NiIrSbO6 (P42nm) by ML-PBEsol+U, on the structure from r2SCAN+U → high-frequency relative permittivity 11.0
I-42d AgAlS2 (101)/P-6m2 WC (11-20) by ML-r2SCAN+rVV10 (remark: this method failed a lab check) → ideal work of separation 2.16 J/m²
(110) Ca3Al2Ge3O12 garnet surface by ML-r²SCAN → E_vac − E_VBM 6.02 eV
tetragonal Sr2InTaO6 (strontium indium tantalum oxide) (P-42m) by ML-r²SCAN → ΔH_f -2.95 eV per atom
glassy Ta2O5-Nb2O5 (molar ratio 87:13) by ML-r2SCAN with HSE06's shift (remark: a learned potential made the glass; this method failed a lab check) → estimated Tauc gap energy E_T 4.50 eV
glassy Lu2O3-Y2O3 (molar ratio 84:16) by ML-r2SCAN+rVV10 (remark: a learned potential made the glass) → formation energy E_f -3.71 eV per atom
InAsSb (6.25% Sb)/InGaP (81.25% In) heterostructure, strained to InP (001) by ML-HSE06+SOC (remark: this method failed a lab check) → conduction band offset E_c(In0.8125Ga0.1875P) − E_c(InAs0.9375Sb0.0625) 0.52 eV
tetragonal intermetallic Zr4CuGa (P4/mcc) by ML-r²SCAN → estimated band gap 0.00 eV
Sr6SbP3 (P21/m) by ML-r2SCAN+rVV10 (remark: without LO-TO splitting) → top zone-centre optical mode 266 1/cm
glassy Ta0.69Si0.31O2.07N0.18 by ML-HSE06 (remark: a learned potential made the glass) → estimated E_g including tail states 4.12 eV
glassy ZnO–ZrO2–Ga2O3 (46.9 mol% ZnO, 41.3 mol% ZrO2, 11.7 mol% Ga2O3) by ML-r2SCAN+rVV10 (remark: a learned potential made the glass) → mass density 5.42 g/cm³
rhombohedral Ru2H3 (ruthenium hydride) (R3m), (01-18) surface by ML-r²SCAN → electron work function 4.85 eV